Estimates, from a fitted model

# ML-estimated fundamental gap [eV]
Ca2GeTe4 0.87
P31 BaTl2SnS4 2.27
La2 O7 Te2 3.81
Bi$_{1.8}$Sb$_{0.2}$Pd$_2$O$_7$ 1.03
ZnIn$_{1.98}$Pd$_{0.02}$PbS$_5$ 2.16
In$_{1.2}$Pr$_{1.8}$S$_4$ 1.70
Sb$_2$S$_{0.15}$Se$_{2.85}$ 1.16
Mo$_{0.69}$W$_{0.31}$SSe 1.73
Ba4As2S 1.14
I3 Pt2 S2 Sb1 1.29
Ir4 O20 Sr11 Zn1 0.57
Ru$_{0.9}$Ir$_{0.1}$O$_2$ 0.56
Ag2 Cd1 Ge1 O4 1.90
germanium diphosphide 1.47
Tm0.01CsCa0.99Cl3 8.12
Lu0.995Eu0.005PO4 8.71
YbSb2Se0.32S3.68 1.04
K$_{0.7}$Rb$_{0.3}$DyZnS$_3$ 3.18
As2 Ba2 Be1 1.14
Bi$_{1.56}$Sb$_{0.44}$Te$_3$ 0.15
YPbIO2 3.27
Bi1 Fe2 O6 Pr1 1.89
Rb3Er(AsO4)2 5.24
PTe$_{0.39}$O$_{0.61}$Pd 1.08